| Crystal | Space group | System | Theory | Remark | Result |
|---|---|---|---|---|---|
| Y3Si5 on an AlN(10-10) substrate | - | - | ML-r²SCAN with HSE06 band edges | this method failed a lab check | Schottky barrier height for electrons 2.32 eV |
| Zn4TeSe3 | R3m | (11-20) surface | an ML model of the study of adsorption in HSE06 (starting from r²SCAN+rVV10's structures) | - | CO adsorption energy (HSE06) -0.28 eV |